Estimated by a model fitted to DFT

* P-4m2 AlInAs2(100) [zincblende (110)] on top of Aea2 Si2CN4(100): ML-predicted r²SCAN+rVV10 work of separation 1.16 J/m²
* Pm-3m CoAl(110) on top of P63/mcm Sc5Si3(10-10): ML-predicted r²SCAN+rVV10 work of separation 3.6 J/m²
* I-42d MgSiAs2(101) on top of F-43m ScNiBi(100): ML-predicted r²SCAN+rVV10 work of separation 1.59 J/m²
* P3121 IrGe4(0001) on top of P-3m1 CaMg2N2(0001): ML-predicted r²SCAN+rVV10 (remark: this method failed a lab check: work of separation) work of separation 1.67 J/m²
* I41/amd Sn(101) on P63/mmc ZrNi3(10-10): ML-predicted r²SCAN+rVV10 work of separation 3.07 J/m²
* Pm-3m TlBr(110) on top of Ibam SiS2(100): ML-predicted r²SCAN+rVV10 work of separation 0.16 J/m²
* Pm-3m PaIr3(111) on top of P41212 SiO2(101): ML-predicted r²SCAN+rVV10 (remark: this method failed a lab check: work of separation) work of separation 2.93 J/m²
* Pm-3m TiRu(100) on top of I41md NbAs(001): ML-predicted r²SCAN+rVV10 work of separation 4.52 J/m²